TlGaSiO4 (P63) / ML-DFT (r2SCAN) / estimated band-gap energy: 4.49 eV
La2Rh3CuSn4 (P-4m2), (001) face / ML-DFT (r2SCAN) / work function: 3.35 eV
Hf5Si3 on CdTe(001) / ML-DFT (r2SCAN) / interface energy per unit area: 0.50 J m-2
Li6Cd5SnAs4 (I-4) / ML-hybrid DFT (HSE06) / estimated band-gap energy: 0.78 eV
B25Nb14Si61 glass / ML-DFT (r2SCAN) (remark: a learned potential made the glass; the modulus is about 15% above a fully relaxed glass's) / E: 126 GPa
CaTeO3 (calcium tellurite) (P21) / ML-DFT (r2SCAN) / G-modulus: 18.2 GPa
1L Bi2Te3/Td-WTe2 interface / ML-r2SCAN+rVV10 / unrelaxed work of adhesion: 0.25 J m-2
RbSb2O4(PO4) (C2/c) / ML-DFT (r2SCAN) / G-modulus: 54 GPa
Sr3Ga4O9 (R32), (10-14) face / ML-DFT (r2SCAN) / γ_surf: 1.09 J m-2
Nb4Te4I3Br9 (R3c), at 300 K / ML-r2SCAN+rVV10 / κ_lat without phonon-isotope scattering: 0.70 W/(m K)
Hf0.87Sr0.13OxNy glass (N/(N+O) = 0.21) / ML-r2SCAN+rVV10 (remark: a learned potential made the glass) / formation energy per atom (E_form): -3.25 eV per atom
MgSe0.6875S0.3125/InP0.8125As0.1875 interface, strained to InP (001) / ML-HSE06 + spin-orbit coupling (remark: this method failed a lab check) / conduction band lineup (second layer measured from the first layer): -0.90 eV